Calculated results with some random noise added

1. 4H-SiC, pair made of a Be dopant on a Si site and a vanadium dopant on a Si site: approximate DFT-HSE06 binding energy (positive if they attract) (Be_Si(-1) + vanadium_Si(0) → Be_Si–vanadium_Si(-1)) 1.11 eV
2. monoclinic ZrO2, one Ga atom in place of a host Zr atom next to F at a site normally held by O: approximate HSE06 binding energy (positive if they attract) (F_O(+1) + Ga_Zr(0) → F_O–Ga_Zr(+1)) -0.06 eV
3. wurtzite GaN, complex of substitutional carbon on the nitrogen sublattice and indium at a gallium site: approximate HSE06 (remark: the host may rearrange around C_N(+3)) pair binding energy at total charge +3 1.36 eV
4. diamond cubic Si (Fd-3m), Te_Si-Si_i complex: approximate HSE06 (remark: the host may rearrange around Te_Si–Si_i(0)) binding energy in the neutral charge state 2.64 eV